Approximate values: calculated results with some random noise added.

The predicted complex binding energy for neutral pair from neutral constituents (positive = bound) for Cu on Zn's site next to S on O's site in wurtzite ZnO (P63mc) (remark: Cu_Zn–S_O can rearrange into a lower defect), using approximate DFT-HSE06, is about 0.44 eV.
Based on approximate r²SCAN+rVV10 with HSE06 band edges, the valence band discontinuity ΔEv (positive if higher in the film) for hexagonal sodium arsenide (0001) on cubic cesium lead bromide (100) is estimated at about 0.25 eV.
Evaluating the complex binding energy for Mg_{Al}⁰ + Si_{Al}⁺ ⇌ (Mg_{Al}–Si_{Al})⁺ (positive = bound) for Mg_{Al}–Si_{Al} in wurtzite aluminum nitride with approximate PBE0 gives 0.25 eV.
The short answer is that the approximate DFT-HSE06 change in band lineup (In0.5Al0.5As minus In0.5Ga0.5As) for B replacing Al, Ga or In at the interface of In0.5Al0.5As grown on (001) In0.5Ga0.5As (1.44×10¹⁴ cm⁻²) is 0.00 eV.
Within the approximate DFT-r2SCAN approximation, the complex binding energy for As_{Si}⁺ + Vac_{Si}²⁻ ⇌ (As_{Si}–Vac_{Si})⁻ (positive = bound) for As_{Si}–Vac_{Si} in α-quartz silica (remark: As_Si–v_Si(-1) has rearranged away from the named sites; the host may rearrange around As_Si–v_Si(-1); the host may rearrange around v_Si(-2)) takes the value 3.68 eV.
Modelling Al_{Y}–Vac_{O} in cubic yttrium oxide with approximate DFT-r2SCAN, one finds that the energy of the lowest-lying structure found with net charge +2 and pair distance 4.22 Å, referenced to the closest pair is about 1.50 eV.
The predicted Ec − EF at the interface for the barium–gallium arsenide (110) interface (remark: this method failed a lab check: a barrier's change between two contacts on one III–V crystal; this method failed a lab check: a barrier's change between two nitrides or other such compounds on Si or Ge), using approximate r²SCAN with HSE06 band edges, is about 0.69 eV.
Entry for SrHf0.75Sn0.25O3/PbHf0.25Sn0.75O3 (substrate: BaZr0.75Sn0.25O3(001)) (remark: this method failed a lab check: barrier for electrons): approximate dielectric-dependent hybrid+SOC conduction band discontinuity ΔEc (positive if higher in the second layer) = -1.96 eV.
If you need the migration barrier for 3D percolation for vanadium migration by the interstitial mechanism in SiGe (F-43m, ordered zinc-blende, charge +2, unpaired electrons: 3), approximate DFT-r2SCAN gives 1.9 eV.
Using approximate DFT-r2SCAN, we find that the energy of the lowest-lying structure found with net charge 0 and pair distance 4.39 Å, referenced to the closest pair for N_{O}–Si_{Al} in theta-alumina is about 0.8 eV.
Going by approximate HSE06+SOC, the conduction band discontinuity ΔEc (positive if higher in the second layer) for Al0.4375Ga0.5625As0.6875P0.3125/germanium (substrate: GaAs(110)) (remark: this method failed a lab check: barrier for electrons) should be about -0.18 eV.
[approximate DFT-HSE06] The metastable (4+/3+) charge transition level below the CBM for S on O's site next to Si on Ga's site in beta-Ga2O3 (C2/m) is 3.50 eV.
